Estimated by a model fitted to DFT

estimated r²SCAN+rVV10 run on trinickel diselenide (10-11)/pentavanadium trisilicide (100) finished: W_sep = 3.01 J m⁻²
estimated r²SCAN+rVV10 run on Fm-3m AgCl(100) on I4/mmm PbF4(001) finished: W_sep = 0.59 J m⁻²
estimated r²SCAN+rVV10 run on Fm-3m Au(110) on Pm-3m Ti3AlC(100) finished: W_sep = 3.25 J m⁻²
estimated r²SCAN+rVV10 run on molybdenum diphosphide (010)/beryllium (0001) finished: W_sep = 1.73 J m⁻²
estimated r²SCAN+rVV10 run on LaCuO2 (01-12)/Ba3P4 (010) finished: W_sep = 0.72 J m⁻²
estimated r²SCAN+rVV10 run on Fm-3m Au(100) on P4/mbm V3B2(100) finished: W_sep = 4.06 J m⁻²
estimated r²SCAN+rVV10 run on P213 FeSi(110) on P63/mmc LiO(11-20) finished: W_sep = 3.25 J m⁻²
estimated r²SCAN+rVV10 run on P63/mmc Ti(10-11) on Pm-3m TaIr3(100) finished: W_sep = 6.73 J m⁻²
estimated r²SCAN+rVV10 run on niobium digermanide (10-10)/iridium (100) finished: W_sep = 4.48 J m⁻²
estimated r²SCAN+rVV10 run on PaAs2 (001)/silver tetrafluoroaurate (100) (remark: this method failed a lab check: work of separation) finished: W_sep = 2.88 J m⁻²
estimated r²SCAN+rVV10 run on calcium (110)/TiW (110) [bcc (110)] finished: W_sep = 1.87 J m⁻²
estimated r²SCAN+rVV10 run on TmAu (110)/niobium triselenide (001) finished: W_sep = 2.14 J m⁻²